Estimated by a model fitted to DFT

[ML-estimated r2SCAN+rVV10] P-3m1 Ni2In3(0001) on P6/mmm SrAg5(0001): work of separation W_sep = 1.92 J/m^2
[ML-estimated r2SCAN+rVV10] C2/m CoGe(100) on Fm-3m K2SiF6(111) (remark: this method failed a lab check: work of separation): work of separation W_sep = 0.28 J/m^2